Machine-learning estimates, not calculations

Crystal; Method; Remark; Work of separation [J/m²]
P4/mmm K2PtCl4(111) on P-3m1 Nd2O2Se(01-11); ML-r2SCAN+rVV10; -; 0.66
TaB(001)/LaCd(110) interface; ML-r2SCAN+rVV10; -; 2.72
P42/mnm IrO2(100) on I4/mmm TaNi2(110); ML-r2SCAN+rVV10; -; 4.4
Ar(100)/Cu3NbSe4(100) interface; ML-r2SCAN+rVV10; -; 0.17
Im-3m Cs(110) on Fd-3m YPt2(110); ML-r2SCAN+rVV10; -; 0.82
Pd(110)/Ca2ZnN2(001) interface; ML-r2SCAN+rVV10; this method failed a lab check: work of separation; 1.79
NbAu2(11-20)/CaP(10-10) interface; ML-r2SCAN+rVV10; this method failed a lab check: work of separation; 2.27
Pd(001) on a bismite-type Bi2O3(010) substrate; ML-r2SCAN+rVV10; this method failed a lab check: a work of adhesion's change between two substrates; 1.11